Calculated results with some random noise added

monoclinic ZrO2, nearest-neighbor pair of an O atom at an interstitial site and a Nb atom occupying a Zr site by approximate HSE06 → energy gain upon Nb_Zr(+1) + O_i(+1) → Nb_Zr–O_i(+2) 0.05 eV
diamond, B on C's site next to O on C's site by approximate HSE06 → binding energy (positive if they attract) (Fermi level at the valence band's top) 3.98 eV
4H-SiC, F_C-P_Si pair by approximate HSE06 → binding energy with the Fermi level at the conduction band's bottom 1.81 eV
monoclinic HfO2 in P21/c, Mg_Hf-Nb_Hf pair by approximate HSE06 (remark: the host may rearrange around Mg_Hf–Nb_Hf(+1); the host may rearrange around Mg_Hf(+2)) → pair binding energy for a Fermi level at the host's own trapped hole's level -0.06 eV
cubic Y2O3, nearest-neighbor pair of a silicon atom occupying an yttrium site and germanium on the yttrium site by approximate HSE06 → energy released by the reaction Ge_Y(+1) + Si_Y(+2) → Ge_Y–Si_Y(+3) 0.36 eV
zinc-blende GaSb in F-43m, Ga_Sb substitutional defect in the first coordination shell of the Ga_Sb substitutional defect by approximate HSE06 (remark: Ga_Sb(-1) may not be converged) → pair binding energy (Ga_Sb(-1) + Ga_Sb(-1) → Ga_Sb–Ga_Sb(-2)) 0.23 eV
hexagonal GaN, Ca on Ga's site next to Cd on Ga's site by approximate HSE06 → energy lowering upon pairing, Ca_Ga(0) + Cd_Ga(0) → Ca_Ga–Cd_Ga(0) 0.05 eV
low quartz (SiO2), Hf_Si-K_i complex by approximate HSE06 → pair binding energy at total charge +1 0.62 eV